Estimates, from a fitted model

# ML-estimated enthalpy of formation from the elements [eV/atom]; ML-estimated Young's modulus [GPa]; ML-estimated room-temperature thermal conductivity [W/(m K)]; ML-estimated melting point T_m [K]
Sn0.89Al0.11O2, -2.1, 258, 29, 1929
RePt2 [P63/mmc], -0.15, 403, 48, 2279
NdLi9Si4, -0.34, 81, 4.8, 1204
LaPO2Br2, -2.5, 47.5, 1.8, 1056
EuBr3, -2.0, 28.8, 1.1, 879
Cd3P, -0.10, 56, 6.5, 743
K3NaGa4H16, -0.19, 18.1, 2.1, 471
GdSI, -2.1, 38.0, 1.3, 1595
ZrAu2 [Fd-3m, No. 227], -0.60, 128, 8, 1875
HfAl0.2Zn2.8, -0.31, 146, 23, 1369
K3AlP3NO9, -2.6, 66, 1.6, 1176
Mg2Ta [P63/mmc], 0.09, 111, 18, 1388
Sc2H, -0.48, 97, 13, 1440
P2Se2O9, -1.7, 81, 4.0, 779
BRh, -0.43, 290, 40, 2014
Ta3SbO15, -1.9, 64, 2.7, 986
WSn2, 0.10, 183, 14, 1546
Sr6Ge3GaHSe14, -1.3, 48.0, 0.66, 1184
RbFe3H7, -0.07, 55, 3.9, 756
GdPd2, -0.9, 120, 17, 1701
Fe23O50, -1.2, 151, 13, 1265
Tl4HgCl6, -1.0, 19.7, 0.30, 566
Pd2Fe17, -0.02, 184, 45, 1636
AuSi, -0.05, 106, 34, 958
TaS4, -0.71, 36.9, 3.8, 1012
MnNb3, -0.05, 171, 27, 1956
Pr2YAs3, -1.7, 117, 2.6, 2350
Ca3Hf2F14, -4.1, 73, 2.8, 1292
Al3Cu5, -0.19, 143, 110, 1155
SI2O3, -0.79, 18.3, 2.1, 419
Os3C2, 0.10, 487, 39, 2400
IrAl3, -0.70, 188, 10, 1780